formula	symmetry	system	method	energy to exchange two nearby atoms [eV]
Ca4Sb2S	I4/mmm, tetragonal	one calcium and one antimony atom with their lattice sites swapped, charge: 0	ML-r²SCAN+rVV10	6.42
LaCuOSe	P4/nmm, tetragonal	one copper and one lanthanum atom with their lattice sites swapped, charge: 0	ML-r2SCAN	6.59
TaPd	P4/nmm, tetragonal	one palladium and one tantalum atom with their lattice sites swapped, charge: 0	ML-r2SCAN	1.98
Pd6CuAg	P4/mmm	Pd and Ag on each other's sites, charge: 0	ML-r2SCAN	-0.01
InZrSbO6	Pmmn, orthorhombic	one indium and one zirconium atom with their lattice sites swapped, charge: 0	ML-r2SCAN	0.40
Zr3ZnGePd4	P-62m, hexagonal	one palladium and one germanium atom with their lattice sites swapped, charge: 0	ML-r2SCAN	0.85
AgZn2	Fm-3m	Ag and Zn on each other's sites, charge: 0	ML-r2SCAN	0.07
Be5Si2Sb2As2P2	Pmm2, orthorhombic	one antimony and one beryllium atom with their lattice sites swapped, charge: 0	ML-r2SCAN	2.56